# Learned estimates of DFT results for possibly hypothetical materials (not first-principles results)

| Formula | Functional | Remark | ε(0) |
|---|---|---|---|
| a-Al$_{26}$C$_{67}$H$_7$ (2.535 g/cc) | ML-r²SCAN | a learned potential made the glass | 14.1 |